Every entry in this file is a machine-learned estimate of what the listed functional would return, not a calculated or measured result. Some random noise has been added.

ML-predicted r2SCAN puts the relaxed separation energy per unit area for the Mo(110)/Mo-ended cubic perovskite-type SrMoO3(001) stack with F at a coverage of 0.44 ML between the layers (remark: not checked against measurements) at about 0.8 J/m2.
Our ML-predicted HSE06 estimate of the neutral-state binding energy for interstitial H paired with one Re atom in place of a host Si atom at nearest-neighbour distance in SiGe (F-43m) is 2.1 eV.
The predicted relaxed separation work (lower of the values for leaving the impurity on the film or on the substrate) for ThO2(111) (fluorite structure) covered first with 1.1e15 Cl atoms per square centimetre and then with TiN(001) (remark: this method failed a lab check: a work of adhesion's change between two substrates), using ML-predicted r2SCAN+rVV10, is about 0.5 J/m2.
In this work, the defect-pair binding energy for a complex of an extra Ru atom between lattice sites and the F_i defect at nearest-neighbour separation in germanium (remark: all defects neutral) at the ML-predicted HSE06 level is about 1.2 eV.
